## SrF2(110) covered by Fe(110)
ML-r2SCAN+rVV10 with HSE06 band edges results
electron barrier: 3.24 eV